Surrogate-model predictions for materials that may not exist

## Bi2OSe2 (space group C2/m, monoclinic)
ML-r²SCAN+rVV10 shifted to the HSE06 gap results
birefringence at 589 nm: 0.8